However they are worded, all statements below give machine-learned estimates of the named method's results, not calculations or measurements. Some random noise has been added.

In the ML-estimated r2SCAN+rVV10 description of RuAl(110) deposited over a sheet density of 2.3e14 oxygen atoms per cm² on β-YF3-type YF3(001) (remark: this method failed a lab check: a work of adhesion's change between two substrates), the film-substrate work of separation (including relaxation, with the impurity remaining on the surface where it is more stable) is 0.6 J m-2.
The work of adhesion (energy per area to part the interface into relaxed surfaces, leaving the impurity where the energy is lower) obtained with ML-estimated r2SCAN for a film of RuAl(110) on ruthenium diboride-type RuB2(210) with 2.6 atoms/nm² of boron at the interface (remark: not checked against measurements) is 3.37 J m-2.
In the case of Zn(0001) on TiO2(110) (rutile type) with 6.5 atoms of fluorine per square nanometre between them (remark: this method failed a lab check: a work of adhesion's change between two substrates), the relaxed work of separation (impurity left on the energetically preferred surface) from ML-estimated r2SCAN+rVV10 is 1.6 J m-2.
For Ru(0001)/Ga-ended 211 MAX-type Ti2GaC(0001) with boron at an areal density of 5.3 nm^-2 between film and substrate (remark: not checked against measurements), ML-estimated r2SCAN gives the relaxed work of separation (impurity left on the energetically preferred surface) as 3.7 J m-2.
The entry for Ce(111) on delafossite-type PtCoO2(11-20) with 12.7 boron atoms per square nanometre where the two meet (remark: this method has passed no lab check, and failed one on pairs that react) records the ML-estimated r2SCAN+rVV10 work of separation (relaxed, with the impurity staying on whichever surface gives the lower energy) as about 3.8 J m-2.
ML-estimated r2SCAN | a layer of Sb(0001) on a substrate of A-type sesquioxide-type La2O3(0001) with 5.8 atoms/nm² of hydrogen sandwiched between them (remark: not checked against measurements) | relaxed work of separation (impurity left on the energetically preferred surface) | about 0.2 J m-2
As for the Co(0001)/bixbyite-type Y2O3(110) interface after the addition of magnesium impurities at 1.1e15 cm⁻² (remark: not checked against measurements), the interfacial work of separation (both surfaces relaxed, impurity retained by the one that binds it more strongly) with ML-estimated r2SCAN comes out at about 0.9 J m-2.
The relaxed work of separation that ML-estimated r2SCAN assigns to an overlayer of Sb(0001) on Ta-ended ε-Fe2N-type Ta2N(10-11) with an amount of hydrogen equivalent to 0.56 ML at the buried interface (remark: not checked against measurements) is 2.02 J m-2.
Going by ML-estimated r2SCAN+rVV10, the film-substrate work of separation (including relaxation, with the impurity remaining on the surface where it is more stable) for a layer of Ir(001) on a substrate of rock salt-type TiN(001) with 5.0 atoms/nm² of carbon sandwiched between them (remark: this method has passed no lab check, and failed one on pairs that react) should be 2.23 J m-2.
Within ML-estimated r2SCAN, the relaxed separation work (lower of the values for leaving the impurity on the film or on the substrate) for Nb(110) in contact with rutile-type SnO2(100) across an interface containing boron at a dose of 8.8e14 cm^-2 (remark: not checked against measurements) comes to about 2.5 J m-2.
Next is Ag(111) bonded to rutile-type SnO2(100) with carbon at a dose of 9.2e14 cm^-2 in between (remark: this method failed a lab check: a work of adhesion's change between two substrates), where ML-estimated r2SCAN+rVV10 puts the work of adhesion (energy per area to part the interface into relaxed surfaces, leaving the impurity where the energy is lower) at about 0.4 J m-2.
The short answer is that the ML-estimated r2SCAN+rVV10 relaxed work of separation (impurity left on the energetically preferred surface) for the Cu(111)-on-orthorhombic perovskite-type LaGaO3(100) interface carrying 11.7 carbon atoms per square nanometre (remark: this method failed a lab check: a work of adhesion's change between two substrates) is 1.0 J m-2.
For the Ta(110)/β-YF3-type YF3(111) stack with 11.8 atoms of hydrogen per square nanometre between the layers (remark: not checked against measurements), we find the ML-estimated r2SCAN film-substrate work of separation (including relaxation, with the impurity remaining on the surface where it is more stable) to be 0.15 J m-2.
ML-estimated r2SCAN+rVV10 puts the relaxed separation work for a film of Au(111) on ZrO2(001) (baddeleyite type) with 13.7 atoms/nm² of manganese at the interface (remark: this method failed a lab check: a work of adhesion's change between two substrates) at about 2.0 J m-2.
The ML-estimated r2SCAN number for the relaxed work of separation (impurity left on the energetically preferred surface) of an overlayer of CuPd(110) on HfO2(101) (tetragonal zirconia type) with 5.6e14 fluorine atoms per square centimetre at the buried interface (remark: not checked against measurements) is 1.17 J m-2.
Q: What is the ML-estimated r2SCAN work of separation (relaxed separated slabs minus the joined interface, per unit area, with the impurity on its preferred side) for the Sn(100)/rutile-type SnO2(101) stack with fluorine at an areal density of 7.4 nm^-2 between the layers (remark: not checked against measurements)? A: 1.5 J m-2.
